# Properties predicted by machine learning for possibly hypothetical materials

Ca$_{5}$Sn$_{2}$As$_{6}$ (Pbam, #55), Fe-for-Sn substitution (Fe$_{Sn}$), in the growth that favours it most / ML-r2SCAN+rVV10 with HSE06 band edges (remark: further charges may be stable) / ΔE$_{f}$(q = -1) with the Fermi energy at the VBM: 0.74 eV